La dissolved in Ni at 750 K / ML-DFT-r2SCAN / segregation free energy at grain boundaries (ΔF_seg): -2.19 eV
Na dissolved in Ag at 550 K / ML-DFT-r2SCAN / segregation free energy at grain boundaries (ΔF_seg): -0.26 eV